These calculated values have been blurred a little, so none is exact

Calculations on a complex of a single Li interstitial and Y on the Hf sublattice at nearest-neighbour separation in monoclinic HfO2 with approximate HSE06 (remark: some electrons of Y_Hf–Li_i(-2) may be the host's own; some electrons of Li_i(-1) may be the host's own) yield a binding energy (positive if they attract) (Y_Hf(-1) + Li_i(-1) → Y_Hf–Li_i(-2)) of -0.09 eV. With approximate r2SCAN, we obtain for the 0 state of the S interstitial in 3C-SiC (remark: r2SCAN's barrier changed by +0.32 eV from the smaller supercell to the larger, so it may not be converged in the cell's size) a migration barrier (in all three dimensions) of 1.46 eV. With approximate HSE06, we obtain for bismuth in place of one silicon atom next to interstitial nitrogen in silicon a +1/0 transition level relative to the CBM (downward) of 0.85 eV. With approximate HSE06, we obtain for F substituting for O paired with a H interstitial in HfZrO4 (space group Pc) (an ordered alloy) a binding energy, neutral complex from neutral partners of 2.84 eV.